Estimated by a model fitted to DFT

Compound  Functional  Remark  Result
cubic Cu (100)/orthorhombic MgSiN2 (100)  ML-predicted r2SCAN+rVV10  this method failed a lab check: work of separation  separation work 1.9 J m-2
WSi-ended W5Si3 (110) with a Sb (0001) overlayer  ML-predicted r2SCAN+rVV10  this method has passed no lab check, and failed one on pairs that react  ideal work of separation (W_sep) 2.2 J m-2
cubic Pd (111)/cubic Li (100)  ML-predicted r2SCAN+rVV10  -  separation work 3.1 J m-2
Pnma NiGe(001) on Cmc21 Gd3GaO6(110)  ML-predicted r2SCAN+rVV10  this method failed a lab check: work of separation  separation work 1.2 J m-2
tetragonal LaOF (001)/cubic MnO (100)  ML-predicted r2SCAN+rVV10  -  separation work 1.1 J m-2
Cmc21 WP2(010) on I41md NbAs(103)  ML-predicted r2SCAN+rVV10  -  separation work 1.2 J m-2
cubic Pt (111)/tetragonal CuInTe2 (110)  ML-predicted r2SCAN+rVV10  this method failed a lab check: work of separation  separation work 2 J m-2
Fm-3m Co2MnGe(110) on P-4m2 InGaP2(112) [zincblende (110)]  ML-predicted r2SCAN+rVV10  this method failed a lab check: work of separation  separation work 2.3 J m-2
tetragonal Mo3B2 (201)/monoclinic CuAl (11-2)  ML-predicted r2SCAN+rVV10  -  separation work 4 J m-2
trigonal Ge2As2Te5 (0001)/tetragonal TbPO4 (100)  ML-predicted r2SCAN+rVV10  -  separation work 0.3 J m-2
hexagonal Pd2Si (11-21)/cubic Rb2Se (111)  ML-predicted r2SCAN+rVV10  this method failed a lab check: work of separation  separation work 0.5 J m-2
hexagonal Tm (0001)/orthorhombic FeP2 (010)  ML-predicted r2SCAN+rVV10  this method failed a lab check: work of separation  separation work 3.7 J m-2
tetragonal WB (001)/orthorhombic CaAg (010)  ML-predicted r2SCAN+rVV10  -  separation work 2.2 J m-2
hexagonal YCo5 (0001)/hexagonal BN (0001)  ML-predicted r2SCAN+rVV10  this method failed a lab check: work of separation  separation work 1 J m-2
cubic LaPt2 (100)/orthorhombic AlInN2 (100) [wurtzite (11-20)]  ML-predicted r2SCAN+rVV10  this method failed a lab check: work of separation  separation work 2.6 J m-2
orthorhombic PtGeSe (010)/cubic PbS (110)  ML-predicted r2SCAN+rVV10  -  separation work 0.5 J m-2
cubic TaC (100)/cubic NaCl (110)  ML-predicted r2SCAN+rVV10  this method failed a lab check: work of separation  separation work 0.5 J m-2
I41md NbP(001) on P42/mnm MoO2(001)  ML-predicted r2SCAN+rVV10  -  separation work 3.7 J m-2
cubic Cu (100)/tetragonal Pt3Ge (211)  ML-predicted r2SCAN+rVV10  -  separation work 3.4 J m-2
trigonal TiSe2 (0001)/hexagonal MoP (0001)  ML-predicted r2SCAN+rVV10  -  separation work 2.3 J m-2
monoclinic Ir4Si5 (001)/hexagonal Ti (10-10)  ML-predicted r2SCAN+rVV10  -  separation work 4.7 J m-2
tetragonal FePd (101)/orthorhombic MoO3 (100)  ML-predicted r2SCAN+rVV10  this method failed a lab check: work of separation  separation work 1.1 J m-2
hexagonal WC (10-11)/trigonal Ta2C (0001)  ML-predicted r2SCAN+rVV10  -  separation work 5.7 J m-2
cubic Pt (111)/cubic SrTl (100)  ML-predicted r2SCAN+rVV10  -  separation work 3.2 J m-2